Estimates, from a fitted model

# ML-estimated energy gap [electron-volts]; ML-estimated enthalpy of formation ΔH_f [eV/atom]; ML-estimated melting point [K]; ML-estimated Young's modulus [GPa]; ML-estimated modulus of compression [GPa]
Ga₁.₉Cu₀.₁Se₂.₉₅: 1.97, -0.78, 1281, 58, 45.1
CeSiTlS₄: 2.51, -1.42, 1384, 48.3, 35.1
Ba₂HgS₃: 2.43, -1.71, 1418, 55, 43.6
Mn₀.₂TePb₀.₈: 0.46, -0.37, 1064, 50, 37.0
Al₂GeS₆Cd: 3.38, -0.99, 1254, 55, 40.5
GdAl₂.₅₈Ga₀.₄₂C₃: 1.21, -0.43, 2004, 249, 149
Sn0.89In0.11O2: 3.87, -1.96, 1962, 239, 204
Na₂MoI₆: 1.34, -0.77, 710, 15.7, 13.1
La₃W(BrO₂)₃: 3.58, -3.02, 1674, 101, 83
Si0.9Ge0.1O2: 7.74, -3.02, 1374, 91, 45.1
FeAg₂GeTe₄: 0.66, -0.11, 845, 38.4, 41.0
Lu₀.₂₆Tm₀.₇₄VO₄: 3.65, -3.16, 1991, 145, 141
Bi1.4Te3As0.6: 0.22, -0.13, 784, 49.6, 37.4
CsCeZnSe₃: 2.41, -1.68, 1462, 33.4, 23.4
Sr₂PtS₄: 1.37, -1.49, 1410, 66, 53
Cs2MnGe2Se6: 1.93, -0.84, 955, 24.2, 18.5
Sc₀.₈La₀.₂N₀.₉₄: 1.30, -1.97, 2665, 302, 184
Ni0.8Co0.2SO4: 4.10, -1.52, 1188, 117, 76
R-3m Ge2Sb2Te2S3: 0.90, -0.27, 850, 49.2, 41.6
PbSbPSe4: 1.37, -0.29, 859, 36.4, 30.6
Er₄Ge₂O₇Te₃: 1.80, -2.60, 1713, 101, 90
La₂CuAsS₅: 1.95, -1.50, 1351, 81, 63
KTa₃(SeO₆)₂: 3.98, -2.29, 1360, 94, 62
Al₀.₆₈In₀.₃₂N: 3.58, -1.11, 2185, 250, 177
Cs₀.₉₆Rb₀.₀₄EuCl₃: 2.95, -2.58, 1040, 26.1, 21.4
In₂SSe: 1.54, -0.65, 1060, 46.3, 35.6
Si₂W₃Cl₁₁: 2.79, -1.01, 575, 22.3, 16.1
YBi₁.₉As₀.₁BrO₄: 2.38, -2.13, 1416, 92, 74
K₃YP₂O₈: 7.54, -2.94, 1589, 74, 55
PrIn3O6: 3.11, -2.38, 2119, 163, 166
Ag7Hg9P3S20: 2.03, -0.26, 928, 41.0, 42.3
As24H12: 1.65, 0.08, 505, 27.2, 15.6